Calculated results with some random noise added

The N_P-Te_P complex in zinc-blende GaP (F-43m) was studied in approximate HSE06 (remark: the host may rearrange around N_P–Te_P(-1)), where its ε(+1/-1) above the valence band maximum equals 1.64 eV. Within approximate HSE06, substitutional Ga on the Si sublattice next to a Ni atom at an interstitial site in silicon is found to have a ε(0/-1) referenced to the valence band edge of 0.75 eV. Titanium in place of one hafnium atom next to zirconium in place of one hafnium atom in HfO2 (Pca21) was studied in approximate HSE06, where its position of the -1/-2 level above the VBM equals 5.19 eV. Within approximate HSE06, the P-on-Si substitution and one Cl atom in place of a host C atom on neighbouring sites in 4H-SiC (P63mc) is found to have a transition level for +1/0 relative to the VBM of 2.8 eV.